At the ML-r²SCAN level, rhombohedral In2Ga5Cu3Si6Au3 (R-3m) shows a modulus of rigidity (G) of 33.4 GPa. According to ML-HSE06, As on Ge's site in GeSi7 (P-43m) (remark: further charges may be stable) has a (+/0) thermodynamic transition level above the valence band edge of 0.93 eV. According to ML-r²SCAN+rVV10, the Mn(OH)2 bilayer (remark: this method failed a lab check) has a work of adhesion of 0.568 J/m2. At the ML-r²SCAN level, hexagonal Hf4C2BeTe (P-6m2) shows a modulus of rigidity (G) of 102 GPa. According to ML-r²SCAN, a-Ti0.48Ta0.42Al0.1O2.16 (remark: a learned potential made the glass) has an ε_s of 21.3. According to ML-GGA-PBEsol, trigonal Ta16GaFe3P4 (P31m) has a room-temperature resistivity of 148 micro-ohm cm. According to ML-r²SCAN+rVV10, the (1-10) surface of SrCaAg2Sb2 (P-1) has a workfunction of 3.44 eV. At the ML model of a learned potential level, amorphous As40Sb6Se26S28 shows a volumetric mass density of 3.84 g/cc. At the ML-r²SCAN level, the (101) surface of BeGa4Te7 (C2) shows an ionization potential (IP) of 5.39 eV. At the ML-r²SCAN+rVV10 level, monolayer α-In2Se3 (octahedral In down) supported on ZrN(100) shows an unrelaxed W_sep of 2.04 J/m2. At the ML-r²SCAN+rVV10 level, rhombohedral Nb2Tl3AgO9 (R-3m) shows a modulus of rigidity (G) of 48.9 GPa. At the ML-r²SCAN level, tetragonal NaRa2AlO4(101) surface (I-42m) shows an ionization potential (IP) of 3.31 eV.